Approximate values from a learned model for materials that may not exist (not first-principles results).

ordered MgTe0.5Se0.5 (#115); ML-r2SCAN+rVV10; average electron effective mass 0.231 m0